Predictions of a model fitted to DFT for real and hypothetical materials (not first-principles results):

## orthorhombic TaVGe3 (Cmcm, No. 63), (111) surface plane
ML-r2SCAN results
work function: 4.41 eV

## GaSb/Hg0.5Zn0.1875Mg0.3125S0.1875Se0.8125 heterostructure grown on InSb(001)
ML-HSE06 + SOC results
remark: this method failed a lab check
hole barrier from the first layer into the second: 1.01 eV

## P-3m1 MgBr2(0001) on Fm-3m K2O(111)
ML-r²SCAN+rVV10 results
remark: this method failed a lab check
work of separation: 0.14 J/m²

## monoclinic Ho2CrO2S4 (P21/c, No. 14)
ML-r²SCAN+rVV10 results
formation energy: -2.23 eV per atom

## Ba2ZrSnO6 (Fm-3m), Ba migration by the vacancy mechanism, charge: 2, path: the easiest
ML-r²SCAN on a learned potential's paths results
migration barrier: 4.11 eV

## orthorhombic Cu6InGa (Pmm2, No. 25), (110) surface plane
ML-PBEsol results
work function: 4.52 eV

## rhombohedral Ta2W2C3 (R-3m, No. 166), (0001) surface plane
an ML model of the study of adsorption in HSE06 (starting from r²SCAN's structures) results
adsorption energy of H by HSE06: -0.83 eV

## orthorhombic Cu2CaO3 (Pmmn, No. 59), for T = 300 K
ML-r²SCAN+U results
isotopically pure lattice thermal conductivity: 8.4 W/(m K)

## orthorhombic TlVCrSO9 (P212121, No. 19), neutral O vacancy, under oxygen-rich conditions
ML-r2SCAN results
formation energy: 1.29 eV

## monoclinic Sr3Ca2In10Bi7 (C2/m, No. 12)
ML-r²SCAN+rVV10 results
plasma frequency: 2.93 eV

## rhombohedral La12SmIn3S24 (R3, No. 146)
ML-HSE06 results
electronic permittivity: 6.16

## MgZr2Te48W21 (R-3)
ML-r2SCAN results
formation energy: -0.19 eV per atom

## amorphous As26Te34Se40
ML-r²SCAN+D3 results
remark: a learned potential made the glass
formation energy: 0.05 eV/atom

## tetragonal In(001)/rhombohedral AlF3(10-14) Schottky contact
ML-r²SCAN+rVV10 with HSE06 band edges results
remark: this method failed a lab check
electron barrier: 1.56 eV

## amorphous Zn55Ga25Sn20 oxide
ML-r²SCAN+rVV10 results
remark: a learned potential made the glass
formation energy: -1.73 eV/atom

## tetragonal Pb4Au3FeO12 (I4mm, No. 107)
ML-r2SCAN results
shear modulus: 38.2 GPa

## amorphous La61B19Ca16Al4 oxide
ML-r²SCAN with HSE06's shift results
remark: a learned potential made the glass; this method failed a lab check
estimated Tauc gap: 5.22 eV

## cubic ZnGa4SiN2 (Im-3m, No. 229), (211) surface plane
ML-RPBE results
adsorption energy of CO by RPBE: -0.52 eV

## tetragonal Zr2VFe5B2 (P4/mbm, No. 127), (301) surface plane
ML-r2SCAN results
work function: 3.95 eV

## hexagonal BCd2 (P6/mmm, No. 191)
ML-r2SCAN results
shear modulus: 33.6 GPa

## rhombohedral Y8GeP3Te3 (R-3m, No. 166)
ML-r²SCAN+rVV10 results
plasma frequency: 2.56 eV

## ScCu electrode on amorphous SiO2
ML-r2SCAN results
remark: a learned potential made the glass; this method failed a lab check
effective work function: 3.41 eV

## monoclinic Ga2YMoO3N3 (P21, No. 4), (111) surface plane
ML-r2SCAN results
surface energy: 1.21 J/m²

## monoclinic La4IrIn2 (C2/m, No. 12), In_Ir + Ir_In antisite pair, charge: 0
ML-r2SCAN results
energy to exchange two nearby atoms: 0.93 eV